# Predictions of a model fitted to DFT for materials that may not exist

With ML-r2SCAN meta-GGA, we obtain for glassy Al-Bi-O-N (cation ratio Al:Bi = 74:26, N/(N+O) = 0.5) (remark: a learned potential made the glass) a static dielectric constant of 14.1.
With ML-r2SCAN meta-GGA, we obtain for glassy Si-Hf-O-N (cation ratio Si:Hf = 59:41, N/(N+O) = 0.05) (remark: a learned potential made the glass) a static dielectric constant of 8.3.
With ML-r2SCAN meta-GGA, we obtain for glassy Ge–As–S (34 at.% Ge, 26 at.% As and 40 at.% S) (remark: a learned potential made the glass) a static dielectric constant of 13.2.
With ML-r2SCAN meta-GGA, we obtain for glassy SnHfWOx (Sn:Hf:W = 88:10:2) (remark: a learned potential made the glass) a static dielectric constant of 15.1.
With ML-r2SCAN meta-GGA, we obtain for amorphous Si54C23H18N5 at 2.044 g/cm³ (remark: a learned potential made the glass) a static dielectric constant of 10.7.
With ML-r2SCAN meta-GGA, we obtain for amorphous In41Si36Zn23 oxide (remark: a learned potential made the glass) a static dielectric constant of 10.5.
Calculations on amorphous Ir56Nb44 oxynitride with 25% N with ML-r2SCAN meta-GGA (remark: a learned potential made the glass) yield a static dielectric constant of 23.3.
With ML-r2SCAN meta-GGA, we obtain for amorphous Al82Zr18 oxynitride with 50% N (remark: a learned potential made the glass) a static dielectric constant of 12.7.